Be4S3Se [P-4m2], interstitial Be (Be_i); ML-r2SCAN with HSE06 band edges (remark: further charges may be stable); transition level ε(+1/0) measured from the VBM 2.91 eV
Sr6HfO8 [Fm-3m], Nb at the Hf position (Nb_Hf); ML-DD-RSH-CAM (remark: further charges may be stable); transition level ε(+1/0) measured from the VBM 5.28 eV
Al8In21Ga3P32 [P21], P on Al's site; ML-r2SCAN with HSE06 band edges (remark: further charges may be stable); transition level ε(+1/0) measured from the VBM 1.20 eV
InVO4 [Cmcm], interstitial H; ML-r2SCAN with HSE06 band edges (remark: further charges may be stable); transition level ε(+1/0) measured from the VBM 3.23 eV
Sb2S6O21 [P-1], F at the O position (F_O); ML-r2SCAN+rVV10 with HSE06 band edges (remark: further charges may be stable); transition level ε(+1/0) measured from the VBM 2.84 eV
hafnon (HfSiO4), F at the O position (F_O); ML-PBE0 (remark: further charges may be stable); transition level ε(+1/0) measured from the VBM 6.20 eV
AgIn3P2O2 [P-4m2], P-on-O antisite (P_O); ML-r2SCAN+rVV10 with HSE06 band edges (remark: further charges may be stable); transition level ε(+1/0) measured from the VBM 0.37 eV
Al3O3As [R3m], interstitial As (As_i); ML-HSE06 (remark: further charges may be stable); transition level ε(+1/0) measured from the VBM 1.43 eV
Ca3TeO6 [P2_1/c], Br at the Te position (Br_Te); ML-DD-RSH-CAM (remark: further charges may be stable); transition level ε(+1/0) measured from the VBM 3.19 eV
Ra4GeSiSe8 [Cmce], Ra vacancy; ML-HSE06 (remark: further charges may be stable); transition level ε(+1/0) measured from the VBM 0.25 eV
CrFeP [Pnma], Ni at the P position (Ni_P); ML-r2SCAN with HSE06 band edges (remark: further charges may be stable); transition level ε(+1/0) measured from the VBM 0.46 eV
Gd2BeB2O7 [P-421m], interstitial O; ML-HSE06 (remark: further charges may be stable); transition level ε(+1/0) measured from the VBM 0.92 eV
Be2Si2As3P [C2], Al on Be's site; ML-HSE06 (remark: further charges may be stable); transition level ε(+1/0) measured from the VBM 1.55 eV
BaMo4O8(PO4)2 [I-42m], Pt at the Mo position (Pt_Mo); ML-DD-RSH-CAM (remark: further charges may be stable); transition level ε(+1/0) measured from the VBM 1.37 eV
ZnO [P63mc], interstitial H; ML-r2SCAN with HSE06 band edges (remark: further charges may be stable); transition level ε(+1/0) measured from the VBM 2.47 eV
TiGe3O8 [Immm], Ge vacancy (V_Ge); ML-HSE06 (remark: further charges may be stable); transition level ε(+1/0) measured from the VBM 0.88 eV
InMoO6 [P-1], In vacancy; ML-DD-RSH-CAM (remark: further charges may be stable); transition level ε(+1/0) measured from the VBM 2.12 eV
InGa7N8 [Cm], Si on Ga's site; ML-r2SCAN with HSE06 band edges (remark: further charges may be stable); transition level ε(+1/0) measured from the VBM 2.67 eV
Nb2O5 [C2/m], W at the Nb position (W_Nb); ML-r2SCAN with HSE06 band edges (remark: further charges may be stable); transition level ε(+1/0) measured from the VBM 3.21 eV
MgBeSe2 [I-42d], Mg-on-Be antisite (Mg_Be); ML-r2SCAN with HSE06 band edges (remark: further charges may be stable); transition level ε(+1/0) measured from the VBM 0.01 eV
MgZn3Se4 [I-42m], B at the Mg position (B_Mg); ML-r2SCAN with HSE06 band edges (remark: further charges may be stable); transition level ε(+1/0) measured from the VBM 2.35 eV
Au2(SeO3)2(SeO4) [Cmc21], N on O's site; ML-r2SCAN+rVV10 with HSE06 band edges (remark: further charges may be stable); transition level ε(+1/0) measured from the VBM 1.33 eV
SbAsSe3 [P3_1], interstitial Mg atom (Mg_i); ML-r2SCAN with HSE06 band edges (remark: further charges may be stable); transition level ε(+1/0) measured from the VBM 1.01 eV
GaN [P6_3mc], Sn at the Ga position (Sn_Ga); ML-HSE06 (remark: further charges may be stable); transition level ε(+1/0) measured from the VBM 3.20 eV
ScPSe3S [P-1], I at the Se position (I_Se); ML-HSE06 (remark: further charges may be stable); transition level ε(+1/0) measured from the VBM 1.34 eV
RhP2 [P2_1/c], O at the P position (O_P); ML-HSE06 (remark: further charges may be stable); transition level ε(+1/0) measured from the VBM 0.46 eV
BaSr2GaO4F [I4/mcm], Si at the Ga position (Si_Ga); ML-r2SCAN with HSE06 band edges (remark: further charges may be stable); transition level ε(+1/0) measured from the VBM 5.27 eV
Y2O3 [P-3m1], O vacancy (V_O); ML-r2SCAN with HSE06 band edges (remark: further charges may be stable); transition level ε(+1/0) measured from the VBM 4.31 eV
C4H13NO6P2Zn [P-1], interstitial O; ML-DD-RSH-CAM (remark: further charges may be stable); transition level ε(+1/0) measured from the VBM 2.74 eV
MgBe3Te4 [P-43m], Te-on-Mg antisite (Te_Mg); ML-HSE06 (remark: further charges may be stable); transition level ε(+1/0) measured from the VBM 0.80 eV
KNaTe [Pnma], F on Te's site; ML-HSE06 (remark: further charges may be stable); transition level ε(+1/0) measured from the VBM 2.21 eV
Mg2SnO4 [Imma], O vacancy (V_O); ML-r2SCAN with HSE06 band edges (remark: further charges may be stable); transition level ε(+1/0) measured from the VBM 2.79 eV